Estimates, from a fitted model

ML-estimated coefficient of linear thermal expansion [×10⁻⁶ K⁻¹]:
CuMgSiO4 = 7.5
Ti2Ta6Pr2Li6O25 = 10
Ag5RbO3 = 18
Ti2N2O = 7.2
Nb2TeC = 9
TiTeO4 = 10
Al0.81Sc0.19N = 4.8
LuBr3 = 22
Fe2SiO5 (Cmcm) = 8
Yb0.9Gd0.1VO4 = 4.8
Ta2Y2La6O17 = 10
Si2N = 4.6
YSm2YbO6 = 7.9
CoP2H6NO8 = 18
SiBe2Ga2S4Te3 = 9
O4PTl3 = 25